# Learned estimates of DFT results for real and hypothetical materials

Formula & Space group & Method & Electron effective mass along the c axis [m_0] \\
\hline
Cs3ZrCuSe3S2 & Pm, No. 6 & ML-r2SCAN meta-GGA & 2.42 \\